Estimates for ideal, clean interfaces

With ML-r2SCAN+rVV10, we obtain for a film of GaN(11$\bar{2}$0) (P6$_3$mc) on LiBr(100) (Fm$\bar{3}$m) a work of separation of 1.23 J/m².
Calculations on a film of Zr$_2$Se(010) (Pnnm) on Co(10$\bar{1}$0) (P6$_3$/mmc) with ML-r2SCAN+rVV10 yield a work of separation of 3.63 J/m².
With ML-r2SCAN+rVV10, we obtain for a film of TiO$_2$(101) (I4$_1$/amd) on GaSe(0001) (P6$_3$/mmc) a work of separation of 0.26 J/m².
With ML-r2SCAN+rVV10, we obtain for Fm-3m Ag(111) on Pm-3m ZrIr3(100) a work of separation of 3.15 J/m².
Calculations on a film of NdB$_6$(111) (Pm$\bar{3}$m) on Ni$_3$Se$_2$(11$\bar{2}$0) (R32) with ML-r2SCAN+rVV10 yield a work of separation of 2.43 J/m².
With ML-r2SCAN+rVV10, we obtain for V(110) on TaN-ended TaN(11−21) (ε-TaN structure) (remark: this method has passed no lab check, and failed one on pairs that react) a work of separation of 4.14 J/m².
Calculations on P-3m1 Ta2C(0001) on Fm-3m NdSb(100) with ML-r2SCAN+rVV10 yield a work of separation of 2.46 J/m².
With ML-r2SCAN+rVV10, we obtain for a film of Mo$_2$N(101) (I4$_1$/amd) on CaMg$_2$As$_2$(0001) (P$\bar{3}$m1) (remark: this method failed a lab check: work of separation) a work of separation of 2.39 J/m².